Output of a DFT surrogate for known or invented materials (not calculations)

When Ru2Ca3Si4 [C2/m, monoclinic] is calculated with ML-r²SCAN, the CIE 1976 lightness is 71.4.